ML estimates for possibly hypothetical materials (not calculations)

When C6H14F4N4 [Pnnm] is calculated with ML-r2SCAN+rVV10, the valence-band hole effective mass is 6.0 m0.
We ran ML-r²SCAN on Ti2MnPt9 [P4/mmm] and found that its G-modulus is 108 GPa.
We ran ML-r2SCAN+rVV10 on the Y5S7 (10-1) surface [C2/m] and found that its work function is 3.39 eV.
When non-crystalline HfAlMgON (30.6 at.% Hf, 5.9 at.% Al, 2.7 at.% Mg, 36.4 at.% O and 24.3 at.% N) is calculated with ML-r²SCAN (remark: a learned potential made the glass), the DC dielectric constant is 21.2.
When amorphous Ti71N29 is calculated with ML-r²SCAN (remark: a learned potential made the glass; the modulus is about 15% above a fully relaxed glass's), the Young's modulus E is 177 GPa.
When diantimony tetroxide [R3] is calculated with ML-r2SCAN+rVV10, the m_e* is 0.95 m0.
We ran ML-HSE06 on Mg3ZnSe2(TaSe3)(SeH)3 [P2_1] and found that its predicted VBM–CBM gap is 2.77 eV.
When AcIn3 [Pm-3m] is calculated with ML-r²SCAN, the bulk resistivity at room temperature is 20.6 μΩ·cm.
When non-crystalline Ge-Te-Sn (37 at.% Te and 17 at.% Sn, balance Ge) is calculated with ML-r2SCAN+rVV10 (remark: a learned potential made the glass), the Young's modulus E is 37.2 GPa.
When largely disordered RuSr/a-SiO2 is calculated with ML-r²SCAN (remark: a learned potential made the glass), the work of separation W_sep without relaxation is 2.95 J m-2.
When YBiSc2S6 [R3] is calculated with ML-HSE06, the predicted VBM–CBM gap is 2.67 eV.
When the CsAgTiS3 (100) surface [Pnma] is calculated with ML-r²SCAN, the ionization energy is 2.74 eV.
We ran ML-r2SCAN+rVV10 with HSE06 band edges on P42/mnm TiO2(100) on R-3m Sr2NI(10-14), fit 2 and found that its VBO (film − the substrate) is -2.51 eV.
We ran ML-r2SCAN with HSE06 band edges on Rh_In in B4In2O9 [P-3c1] (in the growth environment that most promotes this defect) (remark: further charges may be stable) and found that its defect formation energy E^f for a mid-gap Fermi level is 0.26 eV.
When Zr2Nb6H13 [C222] is calculated with ML-r²SCAN, the predicted VBM–CBM gap is 0.00 eV.
We ran ML-r²SCAN on Ag2NbO3 [C2/c] and found that its plasma energy is 2.65 eV.
We ran ML-r2SCAN+rVV10 with HSE06 band edges on BaO(100) [Fm-3m] on a Cs2S3(010) [Cmc2_1] substrate and found that its VBO (film − the substrate) is 0.03 eV.
When Cu2CrGaO4 [P2/m] is calculated with ML-r²SCAN, the bulk modulus is 173 GPa.
When Hf5Si6 [Cmcm] is calculated with ML-r²SCAN, the bulk modulus is 150 GPa.
We ran ML-HSE06 + SOC on the In0.1875Ga0.8125As0.6875Sb0.3125/AlP0.375Sb0.625 interface on a (110) In0.25Ga0.75As substrate (remark: this method failed a lab check) and found that its VBO (first layer − the second layer) is 0.31 eV.
We ran ML-HSE06 + SOC on the In0.875Ga0.125As0.4375P0.5625/Hg0.125Cd0.875S interface on a (110) InP substrate (remark: this method failed a lab check) and found that its VBO (first layer − the second layer) is 1.05 eV.
When the ZnCrF6 (210) surface [Pna2_1] is calculated with ML-r2SCAN+U+rVV10, the ionization energy is 8.92 eV.
When CsMg2Br5 [P1] is calculated with ML-r2SCAN+rVV10 (remark: without LO-TO splitting), the maximum zone-center phonon frequency (no LO-TO splitting) is 329 cm⁻¹.
We ran ML-r²SCAN on Ca4RhBi [C2/c] and found that its plasma energy is 1.97 eV.